Estimates for ideal, clean interfaces

According to ML-r2SCAN+rVV10, Cmcm HfTe5(010) on Cmcm Y3Ge4(001) has a separation work of 0.94 J m-2.
According to ML-r2SCAN+rVV10, the NiSb2(010)/Cu(100) interface has a separation work of 1.87 J m-2.
At the ML-r2SCAN+rVV10 level, the Ta2N(10-10)/zinc-blende BN(100) interface (remark: this method failed a lab check: work of separation) shows a separation work of 4.75 J m-2.
According to ML-r2SCAN+rVV10, the TlBiTe2(0001)/RbTbS2(0001) interface has a separation work of 0.35 J m-2.